Estimates, from a fitted model

# ML-estimated enthalpy of formation [eV/atom]; ML-estimated highest phonon frequency [cm⁻¹]
Rb2NaYCl6 (rubidium sodium yttrium chloride): -2.45 287
intermetallic HfAu: -0.59 147
FeP3 (iron phosphide): -0.41 512
SiAg2S3: -0.49 580
SiMo2: -0.37 455
H3Ti: -0.27 1571
ZnCu4: -0.07 238
In0.7Te0.3 (indium telluride): -0.21 133